Compound	Space group	System	Method	Remark	Result
Pb2(SO4)F2	Ama2	-	ML-r2SCAN	-	average electron effective mass 0.88 m_0
Si1−xGex (x = 0.875)/GaAs1−xSbx (x = 0.25) heterojunction (substrate: Si0.25Ge0.75(001))	-	-	ML-HSE06 with spin–orbit coupling	this method failed a lab check	hole barrier from Si0.125Ge0.875 into GaAs0.75Sb0.25 0.07 eV
Ag3Dy2RbTe5	Cmcm	nitrogen on the tellurium site	ML-HSE06	further charges may be stable; 4f levels left out	(1+/0) defect level above the top of the valence band 0.01 eV
Sr2Pt4OMg3	Cmm2	-	ML-r2SCAN	-	plasma frequency 3.40 eV
amorphous SiO2/HfO2 with an oxide layer of 75% Ba and 25% Sm	-	-	ML-r2SCAN	a learned potential made the glass; this method failed a lab check; the HfO2 is largely crystalline	threshold voltage shift ΔVth -1.187 V
Au3Rh3Hg2Tl8I15	P-1	-	ML-HSE06	-	estimated band gap Eg 0.92 eV
CaY2ZrO6	R3	La on Ca's site	ML-DD-RSH-CAM	further charges may be stable	(1+/0) defect level above the top of the valence band 6.63 eV
Hf(0001) on BN(110) (zinc blende structure)	-	-	ML-r2SCAN+rVV10 with HSE06 band edges	-	n-type SBH 3.21 eV
non-crystalline Hf-Y-Al-O-N (cation ratio Hf:Y:Al = 41:32:27, N/(N+O) = 0.49)	-	-	ML-r2SCAN+rVV10	a learned potential made the glass	ΔEf -2.62 eV atom⁻¹
trigonal PtS2(0001)/rhombohedral Bi2GeTe4(0001) stack	-	-	ML-r2SCAN+rVV10 with HSE06 band edges	-	hole barrier from PtS2 into Bi2GeTe4 -0.57 eV
Ba3Ga3Ge2TaO14	P321	-	ML-r2SCAN	-	estimated band gap Eg 4.15 eV
Zn2AgF5	C2/m	-	ML-r2SCAN	-	effective hole mass 6.5 m_0
non-crystalline Ge–Sb–Te–Se (17 at.% Ge, 11 at.% Sb, 11 at.% Te and 61 at.% Se)	-	-	ML-r2SCAN+D3	a learned potential made the glass	estimated Eg (without band tails) 1.52 eV
GdSbSe4	P-1	(001) slab, from the bulk band edges	ML-HSE06	-	IP 6.17 eV
ScAlCu6Si2W	P4/mmm	(111) slab	ML-r2SCAN	-	specific surface energy 1.68 J/m2
AgScSb2	P4/nmm	-	ML-PBEsol with spin–orbit coupling	-	resistivity ρ at 300 K 24.9 micro-ohm cm
In7NaAs6Te2	P21/c	-	ML-r2SCAN	-	shear modulus μ 20.3 GPa
H7C6N5O3	P-1	-	ML-r2SCAN, quasi-harmonic to first order	-	r²SCAN orientation-averaged coefficient of linear thermal expansion at 300 K 21.5 ppm/K
Mo7TcTa28Ca2C30	P-6m2	neutral vacant tantalum site, under tantalum-rich conditions	ML-r2SCAN	-	formation energy 3.00 eV
Cu(111)/TiN(110)	-	-	ML-r2SCAN+rVV10	this method failed a lab check	W_sep 2.79 J/m2
C3Hf2S7	Cmc21	-	ML-HSE06, on the structure from r2SCAN+rVV10	-	ion-clamped dielectric constant from the HSE06 hybrid functional 5.79
Tl3Nb on amorphous HfSiO4	-	-	ML-r2SCAN	a learned potential made the glass; this method failed a lab check	effective work function 4.06 eV
ScPtSi2	R-3	-	ML-r2SCAN	-	enthalpy of formation -0.90 eV atom⁻¹
CuZn(110) on Zr-ended SrZrO3(010) (orthorhombic perovskite structure)	-	-	ML-r2SCAN+rVV10 with HSE06 band edges	-	n-type SBH 2.08 eV
Sn3As4	P3112	-	ML-r2SCAN+rVV10	-	average electron effective mass 0.164 m_0
TlIr2Ca	Fm-3m	-	ML-r2SCAN, quasi-harmonic to first order	-	r²SCAN orientation-averaged coefficient of linear thermal expansion at 300 K 15.2 ppm/K
crystalline HfW/a-HfO2, with 2 O/nm² at the interface	-	-	ML-r2SCAN	a learned potential made the glass	unrelaxed work of separation 3.69 J/m2
Fe6Ag2TePd10	Cm	-	ML-r2SCAN+rVV10	-	enthalpy of formation -0.10 eV atom⁻¹
Bi3Ac	Pm-3m	(221) slab	ML-r2SCAN	-	work function Φ 3.65 eV
AlRu3Sc4	P4/mmm	-	ML-r2SCAN	-	plasma frequency 4.64 eV
LuGe2O5F	Pnma	-	ML-r2SCAN	-	low-frequency dielectric constant 12.1
CdRbKSiSe4	I222	-	ML-r2SCAN+rVV10	-	bulk elastic modulus 24.7 GPa